crystal  space group  system  functional  remark  result
NaAlH4  Pnma  (210) surface  ML-r²SCAN  -  ionization potential (IP) 7.07 eV
CaSnO3/CaZr0.75Ti0.25O3 on Sr0.5Ca0.5Zr0.75Ti0.25O3(001)  -  -  an ML model of a dielectric-dependent hybrid with spin–orbit coupling  this method failed a lab check  conduction-band edge of CaZr₀.₇₅Ti₀.₂₅O₃ above that of CaSnO₃ 0.61 eV
cubic Fe₆U₃Ge₂  #229  v_Ge⁰ center, Ge-rich growth conditions  ML-r²SCAN  -  ΔE_f 2.86 eV
hexagonal Ni₇Ga₂₁Tl₃Nb₁₄Lu₅  #194  (112̄3) face  ML-r2SCAN+rVV10  -  surface formation energy 2.02 J/m2
orthorhombic Au₂SrSSe₄  #23  -  ML-HSE06  -  high-frequency dielectric constant 7.26
orthorhombic ReCaN₃  #69  -  ML-r²SCAN  -  E_f -0.56 eV/atom
rhombohedral SnLa₂CaO₆  #148  -  ML-r2SCANh  -  high-frequency dielectric constant 3.96
monoclinic Cu₃RhSc₄  #12  -  ML-r²SCAN  -  predicted energy gap 0.00 eV
CsKRbNbF8  I-4m2  -  ML-r²SCAN  -  effective mass of a hole (m*_h) 17.9 m_e
trigonal Mn₂ZnNa₃F₉  #164  -  ML-HSE06  -  predicted energy gap 4.45 eV
cubic Mg₃SiO  #221  -  ML-r²SCAN  -  effective mass of a hole (m*_h) 0.225 m_e
β-Al₀.₅In₀.₂₅Ga₁.₂₅O₃/β-Al₁.₅In₀.₂₅Ga₀.₂₅O₃ heterostructure grown on β-In₀.₂₅Ga₁.₇₅O₃(2̄01)  -  -  an ML model of a dielectric-dependent hybrid with spin–orbit coupling  this method failed a lab check  valence-band edge of β-Al₀.₅In₀.₂₅Ga₁.₂₅O₃ above that of β-Al₁.₅In₀.₂₅Ga₀.₂₅O₃ 0.34 eV
a-Te₄₆Ga₁₈As₁₇Ge₁₀Sb₉  -  -  an ML model of a learned potential  -  density 5.31 g/cm3
film of CuAu(101) on PdCoO₂(011̄2)  -  -  ML-r2SCAN+rVV10  this method failed a lab check  ideal work of separation 1.74 J/m2
triclinic CuGa₇Y₂Cs₆Te₈S₉  #1  Ga_Cu center  ML-r2SCAN+rVV10 with HSE06 band edges  further charges may be stable  (1+/0) donor level above the valence band 1.26 eV
orthorhombic AlCa₃P₃  #62  Ge_P center  ML-r2SCAN with HSE06 band edges  further charges may be stable  (0/1-) acceptor level above the valence band 0.65 eV
tetragonal TiIn₂ZnN₄  #82  -  ML-r²SCAN  -  electronic contribution to the dielectric constant from r2SCAN 7.17
cubic scandium pyrosilicate (Sc₂Si₂O₇)  #227  Zr_Sc center  ML-r2SCAN with HSE06 band edges  further charges may be stable  (1+/0) donor level above the valence band 4.65 eV
orthorhombic Ta₂Zr₉B₃TeS₆  #25  -  ML-r²SCAN  -  E_f -1.36 eV/atom
TiSi on InGaP2(001)  -  -  ML-r²SCAN  -  specific interface energy γ_i 0.48 J/m2
a-As₀.₆Se₀.₄  -  -  ML-r²SCAN  a learned potential made the glass  zero-frequency dielectric constant 12.2
amorphous Ge26As51Te23  -  -  ML-r2SCAN+rVV10  a learned potential made the glass  formation energy per atom 0.09 eV/atom
interface between PdIn and AlGaN₂(0001)  -  -  ML-r2SCAN with HSE06 band edges  this method failed a lab check  Schottky barrier Φ_n 1.72 eV
a-Te₇₀Ge₁₉Ga₁₁  -  -  ML-r²SCAN  a learned potential made the glass  zero-frequency dielectric constant 25.0